Machine-learning estimates for real and hypothetical materials (not calculations):

* zirconium lutetium yttrium silicon oxynitride glass (Lu/(Zr+Lu+Y+Si) = 0.2, Y/(Zr+Lu+Y+Si) = 0.13, Si/(Zr+Lu+Y+Si) = 0.12, N/(N+O) = 0.11): ML-r²SCAN with HSE06's shift (remark: a learned potential made the glass; this method failed a lab check) predicted optical band gap E<sub>g</sub> from the Tauc plot 4.16 eV
* film of potassium bromide (110) [Fm-3m] on TmTl (111) [Pm-3m]: ML-r²SCAN+rVV10 (remark: this method failed a lab check) work per unit area to separate the interface into two free surfaces 0.60 J/m^2
* Ge<sub>0.8125</sub>Si<sub>0.1875</sub>/Si<sub>0.15625</sub>Ge<sub>0.78125</sub>Sn<sub>0.0625</sub> heterojunction, (001) orientation, at the in-plane lattice constant of Si<sub>0.75</sub>Ge<sub>0.25</sub>: ML-HSE06 + spin-orbit coupling (remark: this method failed a lab check) E<sub>c</sub>(Si<sub>0.15625</sub>Ge<sub>0.78125</sub>Sn<sub>0.0625</sub>) - E<sub>c</sub>(Si<sub>0.1875</sub>Ge<sub>0.8125</sub>) -0.03 eV
* LaOBr in P4/nmm, at 300 K: ML-r2SCAN meta-GGA lattice thermal conductivity without isotope scattering 5.2 W/(m·K)
* Zn<sub>2</sub>GaPN<sub>4</sub> in Pc: ML-r2SCAN meta-GGA predicted VBM–CBM gap 3.08 eV
* gallium arsenide covered by a-Al<sub>0.6</sub>Mg<sub>0.4</sub>O<sub>1.3</sub>: ML-r²SCAN with hybrid band edges (remark: a learned potential made the glass; this method failed a lab check) E<sub>c</sub>(Al<sub>0.6</sub>Mg<sub>0.4</sub>O<sub>1.3</sub>) - E<sub>c</sub>(GaAs) 2.01 eV
* Rb<sub>2</sub>Ti<sub>2</sub>O<sub>5</sub> in P4/nmm: ML-r2SCAN meta-GGA formation energy from the elements -2.88 eV/atom
* ScCo<sub>2</sub>Zn<sub>4</sub> in I4/mmm: ML-r2SCAN meta-GGA predicted VBM–CBM gap 0.00 eV
* NbFeSb half-Heusler, As substitutional on Sb (AsSb), in the growth that favours it most: ML-r²SCAN with HSE06 band edges (remark: further charges may be stable) defect formation energy E^f for a mid-gap Fermi level 0.38 eV
* ScZrFeMn in F-43m: ML-r2SCAN meta-GGA formation energy from the elements 0.00 eV/atom
* Ga<sub>0.25</sub>Al<sub>0.75</sub>As/silicon heterojunction, (001) orientation, at the in-plane lattice constant of Ge: ML-HSE06 + spin-orbit coupling (remark: this method failed a lab check) E<sub>v</sub>(Al<sub>0.75</sub>Ga<sub>0.25</sub>As) - E<sub>v</sub>(Si) -0.33 eV
* Ca<sub>5</sub>MgZn in P4/mmm: ML-r2SCAN meta-GGA bulk modulus 23.3 GPa